Surrogate-model predictions

## zinc-blende ZnSe, nearest-neighbor pair of Se in place of one Zn atom and Na replacing a Zn atom
ML-HSE06 results
remark: shallow levels aren't counted
0/-1 transition level relative to the CBM (downward): 1.58 eV

## rhombohedral LaAlO3, N on O's site next to Re on Al's site
estimated HSE06 results
remark: shallow levels aren't counted
distance of the +1/0 level below the conduction band: 1.92 eV